Surrogate-model predictions (not calculations)

ML-r2SCAN+rVV10 run on tetragonal F4Pb (space group No. 139), temp. 300 K finished: four-phonon percentage of the total scattering rate of heat-carrying phonons = 24.3